Estimated by a model fitted to DFT

Within ML-predicted r2SCAN+rVV10, Co2AlSi2(11-20) deposited on strontium oxide (100) (remark: this method failed a lab check: work of separation) is found to have an interface separation energy of 0.98 J/m2.

cadmium diphosphide (010) deposited on strontium carbonate (101) was studied in ML-predicted r2SCAN+rVV10, where its interface separation energy equals 0.58 J/m2.

Within ML-predicted r2SCAN+rVV10, rubidium hexachloroplatinate (111) deposited on vanadium pentoxide (001) is found to have an interface separation energy of 0.18 J/m2.

Ba3P2O8(0001) deposited on InSbS3(001) was studied in ML-predicted r2SCAN+rVV10, where its interface separation energy equals 0.27 J/m2.

Pm-3m SrMg(100) on Fm-3m MgO(100) was studied in ML-predicted r2SCAN+rVV10 (remark: this method failed a lab check: work of separation), where its interface separation energy equals 0.63 J/m2.

tetragonal molybdenum dioxide (001) deposited on magnesium sulfide (100) was studied in ML-predicted r2SCAN+rVV10 (remark: this method failed a lab check: work of separation), where its interface separation energy equals 0.8 J/m2.

trigonal silicon nitride (10-10) deposited on boron phosphide (110) was studied in ML-predicted r2SCAN+rVV10, where its interface separation energy equals 3.44 J/m2.

barium tritelluride (101) deposited on RbTmS2(10-14) was studied in ML-predicted r2SCAN+rVV10, where its interface separation energy equals 0.59 J/m2.